{"compound": "orthorhombic Y₂SeTe₂ (011) surface", "space_group": "No. 71", "method": "ML-r2SCAN+rVV10", "ionization potential [eV]": 5.6}
{"compound": "Zn(S3)2", "space_group": "P21/c", "system": "(010) surface", "method": "ML-r2SCAN+rVV10", "ionization potential [eV]": 5.8}
{"compound": "monoclinic KNd₂SbO₆ (001) surface", "space_group": "No. 14", "method": "ML-DFT-r2SCAN", "remark": "4f levels left out", "ionization potential [eV]": 4.2}
{"compound": "tetragonal SmAgSe₂ (001) surface", "space_group": "No. 113", "method": "ML-DFT-r2SCAN", "remark": "4f levels left out", "ionization potential [eV]": 5.6}
{"compound": "MgGeAs2", "space_group": "I-42d", "system": "(110) surface", "method": "ML-r2SCAN+rVV10", "ionization potential [eV]": 5.4}
{"compound": "monoclinic Y₂InS₄ (201̄) surface", "space_group": "No. 12", "method": "ML-DFT-r2SCAN", "ionization potential [eV]": 5.7}
{"compound": "orthorhombic Ag₂PdBr₄ (110) surface", "space_group": "No. 64", "method": "ML-r2SCAN+rVV10", "ionization potential [eV]": 6.0}
{"compound": "La2CuNiO5", "space_group": "C2/m", "system": "(001) surface", "method": "ML-r2SCAN+rVV10", "ionization potential [eV]": 4.6}
{"compound": "Ca2ZnO3", "space_group": "Immm", "system": "(130) surface", "method": "ML-DFT-r2SCAN", "ionization potential [eV]": 4.1}
{"compound": "rhombohedral ordered K₀.₅Na₀.₅SnF₃ (0001) surface", "space_group": "No. 146", "method": "ML-r2SCAN+rVV10", "ionization potential [eV]": 5.6}
{"compound": "Li2Ge2Se3", "space_group": "C2/m", "system": "(20-1) surface", "method": "ML-r2SCAN+rVV10", "ionization potential [eV]": 4.2}
{"compound": "monoclinic ThB₄O₈ (111) surface", "space_group": "No. 15", "method": "ML-DFT-r2SCAN", "ionization potential [eV]": 7.0}
{"compound": "MgAlIO6", "space_group": "P312", "system": "(11-22) surface", "method": "ML-DFT-r2SCAN", "ionization potential [eV]": 7.3}
{"compound": "monoclinic Mn₂C₄SN₄O₃ (001) surface", "space_group": "No. 5", "method": "ML-DFT-r2SCAN", "ionization potential [eV]": 6.0}
{"compound": "NaNbO2F2", "space_group": "P21/c", "system": "(010) surface", "method": "ML-DFT-r2SCAN", "ionization potential [eV]": 7.2}
{"compound": "K2NiS2", "space_group": "Immm", "system": "(112) surface", "method": "ML-r2SCAN+rVV10", "ionization potential [eV]": 3.7}
{"compound": "rhombohedral N₃O₃F₃ (011̄2) surface", "space_group": "No. 148", "method": "ML-r2SCAN+rVV10", "ionization potential [eV]": 8.1}
{"compound": "tetragonal Th₂CdN₂Se₂ (104) surface", "space_group": "No. 137", "method": "ML-DFT-r2SCAN", "ionization potential [eV]": 4.6}
{"compound": "cubic K₃HPo (100) surface", "space_group": "No. 221", "method": "ML-DFT-r2SCAN", "ionization potential [eV]": 3.2}
{"compound": "monoclinic HgSrCl₄ (100) surface", "space_group": "No. 12", "method": "ML-r2SCAN+rVV10", "ionization potential [eV]": 7.8}
{"compound": "orthorhombic Fr₂LiRhF₆ (001) surface", "space_group": "No. 25", "method": "ML-DFT-r2SCAN", "ionization potential [eV]": 4.1}
{"compound": "ScNbO3", "space_group": "Cm", "system": "(010) surface", "method": "ML-DFT-r2SCAN", "ionization potential [eV]": 3.4}
{"compound": "cubic MgMnO₂ (111) surface", "space_group": "No. 227", "method": "ML-r2SCAN+U", "ionization potential [eV]": 3.5}
{"compound": "monoclinic Hf₂NpVO₈ (010) surface", "space_group": "No. 13", "method": "ML-DFT-r2SCAN", "ionization potential [eV]": 4.9}
{"compound": "AgCu2TaTe4", "space_group": "P-42m", "system": "(001) surface", "method": "ML-DFT-r2SCAN", "ionization potential [eV]": 4.3}
{"compound": "monoclinic FrAlS₂ (311̄) surface", "space_group": "No. 15", "method": "ML-r2SCAN+rVV10", "ionization potential [eV]": 5.1}
{"compound": "hexagonal LuZnO₃ (112̄0) surface", "space_group": "No. 185", "method": "ML-r2SCAN+U", "ionization potential [eV]": 5.6}
{"compound": "rhombohedral Sr₃Sc₂O₆ (011̄2) surface", "space_group": "No. 167", "method": "ML-DFT-r2SCAN", "ionization potential [eV]": 4.1}
{"compound": "rhombohedral InAlO₃ (112̄0) surface", "space_group": "No. 161", "method": "ML-DFT-r2SCAN", "ionization potential [eV]": 6.9}
{"compound": "cubic K₂O (111) surface", "space_group": "No. 225", "method": "ML-DFT-r2SCAN", "ionization potential [eV]": 1.9}
{"compound": "tetragonal AgYO₂ (001) surface", "space_group": "No. 141", "method": "ML-DFT-r2SCAN", "ionization potential [eV]": 4.6}
{"compound": "orthorhombic AgMgVO₄ (010) surface", "space_group": "No. 63", "method": "ML-DFT-r2SCAN", "ionization potential [eV]": 6.8}